Estimates for ideal, clean interfaces

RbHoS₂(101̄1) (R3̄m) with a La₂BiO₂(101) (I4/mmm) overlayer
functional: ML-estimated r2SCAN+rVV10
remark: this method failed a lab check: work of separation
work of separation W_sep: 1.05 J m⁻²

F-43m GaAs(100) on Aem2 Bi2TeO5(100)
functional: ML-estimated r2SCAN+rVV10
work of separation W_sep: 0.68 J m⁻²